Learned estimates of DFT results for materials that may not exist (not first-principles results)

With ML-r2SCAN+rVV10 with HSE06 band edges, we obtain for the Cd (0001)/monolayer h-BN junction (remark: this method failed a lab check) an electron barrier height of 2.4 eV.
With ML-r2SCAN+rVV10 with HSE06 band edges, we obtain for the Sc (10$\bar{1}$0)/monolayer MoSSe (Se side down) junction (remark: this method failed a lab check) an electron barrier height of 0.9 eV.